Estimates, from a fitted model

# ML-estimated band-gap energy [eV]; ML-estimated highest phonon frequency [cm⁻¹]; ML-estimated Debye θ [K]; ML-estimated volume modulus [GPa]; ML-estimated volume per atom [Å³ per atom]
Rb2Pd0.8Pt0.2C2 [P-3m1] | 2.45, 1900, 192, 31.7, 27
AgIn3Se2As2 | 0.50, 230, 204, 51, 27
Cu1.82Sr0.1O0.78N0.3 | 1.59, 740, 272, 100, 12.7
Sn0.81Ge0.19Se | 0.89, 200, 189, 34.4, 26
SrTi0.96Zr0.04O3 | 3.22, 630, 513, 170, 11.9
EuNaGeS4 | 1.85, 420, 227, 33.7, 24
Ga1.75Cu0.25Se2.85 | 1.85, 280, 245, 46.0, 24
ZnBeGe2As4 | 1.36, 520, 370, 73, 21
AgCdSBr | 2.34, 280, 151, 34.1, 25
Pb0.85Ba0.15S | 1.13, 190, 199, 46.8, 27
Ge0.5Sn0.5Se | 0.95, 220, 196, 37.4, 25
MoSr3O6 | 2.84, 780, 401, 112, 14.6
Cs0.05Rb1.95SnCl6 | 4.48, 320, 151, 11.8, 29
monoclinic PbBaTl2S4 [P2_1/c] | 1.56, 300, 153, 28.7, 28
PrHS0.94I0.06O5 | 5.37, 2300, 378, 71, 12.0
ZnSr5Se6 | 3.06, 190, 241, 48.0, 28
La0.96Fe0.97Al0.03O3 | 2.19, 660, 470, 170, 12.1
CsTb4Y3S11 | 2.16, 350, 265, 62, 25
CuTl3V2S12 | 1.15, 540, 194, 25.8, 23
K2BaGeSe4 | 2.77, 290, 183, 22.5, 31
Ba4Cd3Au3O9F5 | 2.65, 680, 245, 76, 16.4
Tl2Cd3Se4 | 1.70, 190, 147, 30.2, 27
Ag5AsS4Cl2 | 2.08, 410, 164, 35.5, 22
Cs6KNa2SbAs2 | 0.78, 190, 125, 14.6, 41
Cr2S2.85W0.15O12 | 3.19, 1300, 505, 55, 12.4
HgNa2GeS4 | 2.62, 430, 199, 32.2, 24
Zn0.43S0.55Ga0.57P0.45 | 2.46, 400, 364, 76, 20
Na1.75K0.25SrGeS4 | 3.81, 420, 277, 33.2, 23
PSnS | 1.08, 410, 254, 35.6, 23
cubic Cs2HfBr2Cl4 [Fm-3m] | 4.71, 300, 138, 13.7, 33
Ba2Ho0.95Pr0.05NbO6 | 3.81, 810, 433, 147, 15.0
orthorhombic K0.08Rb0.92Fe2S3 [Cmcm] | 0.83, 420, 225, 24.1, 24